Estimates for ideal, clean interfaces

compound  method  remark  result
C2/m Ta2Te3(20-1) on I4/mcm Zr2Ni(101)  ML-predicted r2SCAN+rVV10  -  separation work 1.6 J m⁻²
Zr3AlN(001) [Cmcm] on top of AlP(111)B [F-43m]  ML-predicted r2SCAN+rVV10  this method failed a lab check: work of separation  separation work 2.4 J m⁻²
Hf(0001) on Si2N2O(010) (sinoite structure)  ML-predicted r2SCAN+rVV10  this method failed its lab check  ideal work of separation (W_sep) 3.02 J m⁻²
R-3m HgIn(01-12) on I4/mcm TiSb2(112)  ML-predicted r2SCAN+rVV10  -  separation work 1.17 J m⁻²
ScGe2(001) [Cmcm] on top of Os(0001) [P63/mmc]  ML-predicted r2SCAN+rVV10  -  separation work 3.69 J m⁻²
TiSi(001) [Pnma] on top of TbZn(110) [Pm-3m]  ML-predicted r2SCAN+rVV10  -  separation work 2.53 J m⁻²
Pb(001)/SrMoO4(112)  ML-predicted r2SCAN+rVV10  this method failed a lab check: a work of adhesion's change between two substrates  ideal work of separation (W_sep) 0.4 J m⁻²
W(110) [Im-3m] on top of HfSe3(001) [P21/m]  ML-predicted r2SCAN+rVV10  this method failed a lab check: work of separation  separation work 1.81 J m⁻²